Learned estimates of DFT results (not first-principles results).

[ML-r2SCAN+rVV10] bilayer LaOI (remark: this method failed a lab check): ideal work of separation = 0.257 J/m^2
[ML-r2SCAN+rVV10] bilayer TaTe2Cl2 (remark: this method failed a lab check): ideal work of separation = 0.250 J/m^2
[ML-r2SCAN+rVV10] bilayer NiCdAsI (remark: this method failed a lab check): ideal work of separation = 0.310 J/m^2
[ML-r2SCAN+rVV10] bilayer Ge2As2Te5 (remark: this method failed a lab check): ideal work of separation = 0.347 J/m^2
[ML-r2SCAN+rVV10] bilayer HfS2 (remark: this method failed a lab check): ideal work of separation = 0.273 J/m^2
[ML-r2SCAN+rVV10] bilayer PI3 (remark: this method failed a lab check): ideal work of separation = 0.202 J/m^2
[ML-r2SCAN+rVV10] bilayer Mg2CuO2Cl2 (remark: this method failed a lab check): ideal work of separation = 0.267 J/m^2
[ML-r2SCAN+rVV10] bilayer V2Se3 (remark: this method failed a lab check): ideal work of separation = 0.344 J/m^2
[ML-r2SCAN+rVV10] bilayer CoPtTe4 (remark: this method failed a lab check): ideal work of separation = 0.720 J/m^2
[ML-r2SCAN+rVV10] bilayer NiC4N2H8O4 (remark: this method failed a lab check): ideal work of separation = 0.549 J/m^2
[ML-r2SCAN+rVV10] bilayer ZrF4 (remark: this method failed a lab check): ideal work of separation = 0.452 J/m^2
[ML-r2SCAN+rVV10] bilayer LaS2O5(OH) (remark: this method failed a lab check): ideal work of separation = 0.356 J/m^2
[ML-r2SCAN+rVV10] bilayer GeSe2 (remark: this method failed a lab check): ideal work of separation = 0.262 J/m^2
[ML-r2SCAN+rVV10] bilayer PdCl2O6 (remark: this method failed a lab check): ideal work of separation = 0.300 J/m^2
[ML-r2SCAN+rVV10] bilayer Pb2AsTe2 (remark: this method failed a lab check): ideal work of separation = 0.358 J/m^2
[ML-r2SCAN+rVV10] bilayer NiBi2Te4 (remark: this method failed a lab check): ideal work of separation = 0.341 J/m^2